# A fitted model's guesses for materials that may not exist

When ZnSiInWOx glass (Zn:Si:In:W = 56:17:16:11) is calculated with ML-r2SCAN+rVV10 (remark: a learned potential made the glass), the tensile modulus is 83 GPa. We ran ML-r2SCAN+rVV10 on SiAlYBaOx glass (Si:Al:Y:Ba = 55:29:8:8) (remark: a learned potential made the glass) and found that its tensile modulus is 75 GPa. When Hf-Zr-O-N glass (cation ratio Hf:Zr = 83:17, N/(N+O) = 0.33) is calculated with ML-r2SCAN+rVV10 (remark: a learned potential made the glass), the tensile modulus is 161 GPa. When glassy Hf–Si (63 at.% Hf and 37 at.% Si, 2.315 g/cm3) is calculated with ML-r2SCAN+rVV10 (remark: a learned potential made the glass), the tensile modulus is 151 GPa. When glassy Ni–Fe–Zr–B (29 at.% Ni, 27 at.% Fe, 15 at.% Zr and 29 at.% B) is calculated with ML-r²SCAN (remark: a learned potential made the glass; the modulus is about 15% above a fully relaxed glass's), the tensile modulus is 160 GPa. When amorphous N29H44B12Lu15 at 2.367 g/cm³ is calculated with ML-r2SCAN+rVV10 (remark: a learned potential made the glass), the tensile modulus is 165 GPa. We ran ML-r2SCAN+rVV10 on nitrogen glass (3.674 g/cm3) (remark: a learned potential made the glass) and found that its tensile modulus is 482 GPa. When amorphous Ca42Nb36Zr22 oxide is calculated with ML-r2SCAN+rVV10 (remark: a learned potential made the glass), the tensile modulus is 85 GPa. We ran ML-r2SCAN+rVV10 on Ga–W–Sb–Te glass (24 at.% Ga, 7 at.% W, 31 at.% Sb and 38 at.% Te) (remark: a learned potential made the glass) and found that its tensile modulus is 34.5 GPa. When BiPbZnOx glass (Bi:Pb:Zn = 73:16:11) is calculated with ML-r2SCAN+rVV10 (remark: a learned potential made the glass), the tensile modulus is 36.7 GPa. When amorphous Sn72Ni16Ge12 oxide is calculated with ML-r2SCAN+rVV10 (remark: a learned potential made the glass), the tensile modulus is 119 GPa. When glassy Hf–Mo–Si (67 at.% Hf, 27 at.% Mo and 6 at.% Si, 2.475 g/cm3) is calculated with ML-r2SCAN+rVV10 (remark: a learned potential made the glass), the tensile modulus is 116 GPa. When InHfOx glass (In:Hf = 91:9) is calculated with ML-r2SCAN+rVV10 (remark: a learned potential made the glass), the tensile modulus is 112 GPa. When amorphous Hf69N31 at 2.591 g/cm³ is calculated with ML-r2SCAN+rVV10 (remark: a learned potential made the glass), the tensile modulus is 185 GPa. When amorphous Sr47Y43P10 oxide is calculated with ML-r2SCAN+rVV10 (remark: a learned potential made the glass), the tensile modulus is 71 GPa. We ran ML-r2SCAN+rVV10 on Si–Sb–Se glass (18 at.% Si, 24 at.% Sb and 58 at.% Se) (remark: a learned potential made the glass) and found that its tensile modulus is 15.9 GPa. We ran ML-r2SCAN+rVV10 on HfMgSiAlOx glass (Hf:Mg:Si:Al = 58:26:10:6) (remark: a learned potential made the glass) and found that its tensile modulus is 138 GPa. We ran ML-r2SCAN+rVV10 on ZrScOx glass (Zr:Sc = 73:27) (remark: a learned potential made the glass) and found that its tensile modulus is 141 GPa. We ran ML-r2SCAN+rVV10 on amorphous Ge93Se7 oxide (remark: a learned potential made the glass) and found that its tensile modulus is 41.9 GPa. When Si-Mg-O-N glass (cation ratio Si:Mg = 89:11, N/(N+O) = 0.33) is calculated with ML-r2SCAN+rVV10 (remark: a learned potential made the glass), the tensile modulus is 125 GPa. When TaSiTiOx glass (Ta:Si:Ti = 65:23:12) is calculated with ML-r2SCAN+rVV10 (remark: a learned potential made the glass), the tensile modulus is 85 GPa. We ran ML-r2SCAN+rVV10 on Y–Si–C–H glass (21 at.% Y, 52 at.% Si, 5 at.% C and 22 at.% H, 2.207 g/cm3) (remark: a learned potential made the glass) and found that its tensile modulus is 91 GPa. We ran ML-r2SCAN+rVV10 on Si3B2 glass (1.543 g/cm3) (remark: a learned potential made the glass) and found that its tensile modulus is 63 GPa. We ran ML-r2SCAN+rVV10 on amorphous Si59Ca32B9 oxynitride with 60% N (remark: a learned potential made the glass) and found that its tensile modulus is 118 GPa.